PtCl2·H2O [Pnma]
functional: ML-GW (G₀W₀@r2SCAN)
predicted band gap: 3.69 eV

MnGe2S4 [Pnma]
functional: ML-HSE06
predicted band gap: 1.90 eV

MgLaCsS3 [Cmcm]
functional: ML-HSE06
predicted band gap: 3.85 eV

Ge12H24CuO2 [P-1]
functional: ML-HSE06
predicted band gap: 1.95 eV

BaSbO2Cl [Cmcm]
functional: ML-HSE06
predicted band gap: 4.04 eV

Sb3AsO6 [R-3m]
functional: ML-HSE06
predicted band gap: 4.12 eV

Sr3Ge4Ta6O26 [P-62m]
functional: ML-HSE06
predicted band gap: 4.78 eV

MoZr3Ra2F20 [P1]
functional: ML-HSE06
predicted band gap: 3.08 eV

HgNaAsS4 [I-4]
functional: ML-HSE06
predicted band gap: 2.80 eV

ordered BaGa0.5Al0.5O3 [I4/m]
functional: ML-HSE06
predicted band gap: 2.77 eV

AgPO2F2 [C2/c]
functional: ML-HSE06
predicted band gap: 4.05 eV

Hg2ZnS3 [Imm2]
functional: ML-G0W0 with spin-orbit coupling
predicted band gap: 1.05 eV

Mo2Li2O7 [Cmce]
functional: ML-HSE06
predicted band gap: 4.79 eV

HgAl2S4 [P-421m]
functional: ML-HSE06
predicted band gap: 2.92 eV

CsBeVSe4 [Pm]
functional: ML-HSE06
predicted band gap: 1.66 eV

CdBaTe2 [I4/mcm]
functional: an ML model of an optimally tuned hybrid with spin-orbit coupling
predicted band gap: 1.99 eV